Estimated by a model fitted to DFT

surrogate hybrid DFT (HSE06) predicts that zirconium-site germanium neighboring zirconium-site tungsten in monoclinic zirconium(IV) oxide (P21/c) (remark: shallow levels aren't counted) has a charge-state transition level (-/2-) referenced to the VBM of 3.99 eV. ML-predicted hybrid DFT (HSE06) gives zinc-site silicon neighboring zinc-site silicon in zinc blende ZnSe (F-43m) (remark: shallow levels aren't counted) a charge-state transition level (2+/0) referenced to the VBM of 2.09 eV.